Surrogate-model predictions

formula  theory  remark  work of separation [J/m²]
P4/nmm AgLaOS(102) on Fddd RuAl2(001)  surrogate r2SCAN+rVV10  -  1.46
Er(10$\bar{1}$0)/ZrIr$_{3}$(100) interface  surrogate r2SCAN+rVV10  -  4.91
RuO$_{2}$(101)/ErSb(100) interface  surrogate r2SCAN+rVV10  -  1.96
Pm(0001)/t-HfO$_{2}$(100) interface  surrogate r2SCAN+rVV10  this method failed a lab check: work of separation  1.67
I4/m Nb21S8(110) on P63/mmc RhTe(10-10)  surrogate r2SCAN+rVV10  -  3.12
NbIr(101)/BaMoO$_{3}$(100) interface  surrogate r2SCAN+rVV10  -  3.22
Fm-3m VN(100) on Pm-3m PdCu3(110)  surrogate r2SCAN+rVV10  -  2.04
PbSe(100)/AlO$_{2}$H(100) interface  surrogate r2SCAN+rVV10  -  0.41
Ra(100)/NaAlF$_{4}$(010) interface  surrogate r2SCAN+rVV10  this method failed a lab check: work of separation  0.27
CrB$_{4}$(100)/MoSe$_{2}$(0001) interface  surrogate r2SCAN+rVV10  this method failed a lab check: work of separation  1.58
t-ZrO$_{2}$(001)/hexagonal BN(0001) interface  surrogate r2SCAN+rVV10  -  0.33
Bi(0001) on SrMoO3(110) (cubic perovskite structure)  surrogate r2SCAN+rVV10  this method has passed no lab check, and failed one on pairs that react  0.63